formula & space group & method & SOC-induced valence-band spin splitting [meV] \\
\hline
rhombohedral SrTiTeO6 & R-3 & ML-r2SCAN with spin–orbit coupling & 0.0 \\
orthorhombic CsAlSnO4 & Imm2 & ML-r2SCAN with spin–orbit coupling & 0.1 \\
Ra3Ge2B6O16 & P-1 & ML-r2SCAN with spin–orbit coupling & 0.0 \\
monoclinic Be3(VO4)2 & C2/c & ML-r2SCAN with spin–orbit coupling & 0.0 \\
orthorhombic Sc2Po3 & Fddd & ML-r2SCAN with spin–orbit coupling & 0.0 \\
rhombohedral SrCa6O(PO4)4 & R-3m & ML-r2SCAN with spin–orbit coupling & 0.0 \\
rhombohedral BeAl10O16 & R3m & ML-r2SCAN with spin–orbit coupling & 0.0 \\
Ba3SrF8 & I4/mmm & ML-r2SCAN with spin–orbit coupling & 0.0 \\
rhombohedral ScIrF6 & R-3 & ML-r2SCAN with spin–orbit coupling & 0.0 \\
monoclinic CsThTi2Se6 & P21/c & ML-r2SCAN with spin–orbit coupling & 0.0 \\
Cs3AlF6 & P21/c & ML-r2SCAN with spin–orbit coupling & 0.0 \\
trigonal Be4B2S6O25 & P-3 & ML-r2SCAN with spin–orbit coupling & 0.0 \\
RbK3P2O7 & P63/mmc & ML-r2SCAN with spin–orbit coupling & 0.0 \\
monoclinic Tl2CuBiO4 & P21/c & ML-r2SCAN with spin–orbit coupling & 0.0 \\
monoclinic AuMnS2 & C2/c & ML-r2SCAN with spin–orbit coupling & 0.0 \\
monoclinic Cs12FeAgTe10S10 & P21/m & ML-r2SCAN with spin–orbit coupling & 0.0 \\